formula, functional, mass density (ρ) [g/cc]
amorphous Mg64Ta36 oxynitride with 12% N, an ML model of a learned potential, 5.5
non-crystalline Sb–S (33 at.% Sb and 67 at.% S), an ML model of a learned potential, 3.8
"non-crystalline Ga–Ge–Si–Te (5 at.% Ga, 12 at.% Ge, 7 at.% Si and 76 at.% Te)", an ML model of a learned potential, 5.2
amorphous As32Si9Se59, an ML model of a learned potential, 3.9
non-crystalline SiLaAlOx (Si:La:Al = 35:35:30), an ML model of a learned potential, 4.1
"non-crystalline Ge–As–Se (20 at.% Ge, 12 at.% As and 68 at.% Se)", an ML model of a learned potential, 4.0
non-crystalline AlMgSiOx (Al:Mg:Si = 50:31:19), an ML model of a learned potential, 2.8
"non-crystalline Si–Sb–S (43 at.% Si, 16 at.% Sb and 41 at.% S)", an ML model of a learned potential, 2.8
"non-crystalline Ge–Sb–S (38 at.% Ge, 11 at.% Sb and 51 at.% S)", an ML model of a learned potential, 3.7
non-crystalline SiLaAlTaOx (Si:La:Al:Ta = 56:25:10:9), an ML model of a learned potential, 3.9
non-crystalline TeTaAlOx (Te:Ta:Al = 52:26:22), an ML model of a learned potential, 4.9
non-crystalline GeTe (atomic ratio Ge:Te = 60:40), an ML model of a learned potential, 5.2
amorphous Si90Sc10 oxynitride with 9% N, an ML model of a learned potential, 2.4
"non-crystalline Ge–Te–Se (23 at.% Ge, 30 at.% Te and 47 at.% Se)", an ML model of a learned potential, 4.5
non-crystalline SrTaScOx (Sr:Ta:Sc = 56:28:16), an ML model of a learned potential, 5.3
amorphous Al38La36Sb26 oxide, an ML model of a learned potential, 4.8